Machine-learning estimates for materials that may not exist (not calculations)

ML-r2SCAN meta-GGA run on cubic AuSb2 [Pa-3, #205] finished: resistivity ρ at 300 K = 22 μΩ·cm
ML-r2SCAN meta-GGA run on trigonal Ta2Ti2Zn11Ga11 [P-3m1, #164] finished: formation energy from the elements = -0.2 eV atom⁻¹
ML-r2SCAN meta-GGA run on Os3Sr on amorphous HfO2 with 2 O/nm² between them (remark: a learned potential made the glass; this method failed a lab check) finished: effective work function of the metal on the dielectric = 3.5 eV
ML-r2SCAN with hybrid band edges run on amorphous Ge2In2O7 on 4H-SiC (remark: a learned potential made the glass; this method failed a lab check) finished: electron injection barrier = -1.6 eV
ML-r2SCAN+rVV10 with HSE06 band edges run on Nb(110) on ZnWO4(010) (wolframite structure) finished: barrier height Φ_Bn = 0.4 eV
ML-r2SCAN+rVV10 run on amorphous W43Ge32Si25 oxide (remark: a learned potential made the glass) finished: density (d) = 4.2 g/cm^3
ML-r2SCAN+rVV10 run on orthorhombic C2H6ClN5 [Pbcn, #60] finished: valence-band hole effective mass = 6 mₑ
an ML model of a dielectric-dependent hybrid + SOC run on β-Al0.75Ga1.25O3/β-Al1.25Ga0.75O3 heterostructure, strained to β-In0.25Ga1.75O3 (001) (remark: this method failed a lab check) finished: E_v(β-Al0.75Ga1.25O3) - E_v(β-Al1.25Ga0.75O3) = 0.2 eV
ML-r2SCAN meta-GGA run on Hf3CN2 [Immm], C and N on each other's sites, charge: 0 finished: ΔE for site exchange of a nearby atom pair = 0.0 eV
ML-r2SCAN with HSE06 band edges run on Zr3Au on InP(110) (remark: this method failed a lab check) finished: barrier height Φ_Bn = 0.3 eV
ML-r2SCAN+rVV10 with HSE06 band edges run on YRh2 (100) on CaS (100) (remark: this method failed a lab check) finished: barrier height Φ_Bn = 0.8 eV
ML-r2SCAN meta-GGA run on trigonal KCaBe2(BO3)2F [P-31c, #163], temp. 300 K finished: κ_lat without phonon-isotope scattering = 5 W/m-K
ML-r2SCAN meta-GGA run on tetragonal BeGeTe2(110) surface [I4/mcm, #140] finished: ionization energy = 4.8 eV
ML-r2SCAN meta-GGA run on rhombohedral Gd8Ti3Ge3O24 [R3, #146] finished: K_0 = 156 GPa
ML-r2SCAN meta-GGA run on CsLu(SeO4)2 [P-3] finished: valence-band hole effective mass = 9 mₑ
ML-r2SCAN with HSE06 band edges run on orthorhombic Li2PdO2 [Immm, #71], F on the O site (F_O) (remark: further charges may be stable) finished: (1−/0) CTL above the VBM = 2.3 eV
ML-HSE06 hybrid DFT run on Ca3Zn2Hg3Se8 [R3m] finished: predicted bandgap energy = 1.4 eV
ML-GGA-PBEsol run on tetragonal CePt12(112) surface [I4/mmm, #139] finished: surface energy σ = 1.7 J/m^2
ML-r2SCAN with HSE06 band edges run on triclinic C8H20AlN3 [P-1, #2], N vacancy (V_N) (remark: further charges may be stable) finished: (0/1+) CTL above the VBM = 1.3 eV
ML-r2SCAN+U run on tetragonal GaCrSnO6 [P42nm, #102] finished: shear modulus = 97 GPa
ML-r2SCAN+U run on monoclinic Sr3Cr2HfO9 [C2, #5] finished: effective mass of electrons = 10 mₑ
ML-r2SCAN with hybrid band edges run on In2S3/GaN stack (remark: a learned potential made the glass; this method failed a lab check) finished: electron injection barrier = -0.2 eV
ML-r2SCAN with HSE06's shift run on a-ZrO2-GeO2 (molar ratio 66:34) (remark: a learned potential made the glass; this method failed a lab check) finished: predicted Tauc band gap = 5.2 eV
ML-r2SCAN meta-GGA run on monoclinic Rb2TcSe3 [C2/c, #15] finished: valence-band hole effective mass = 3.0 mₑ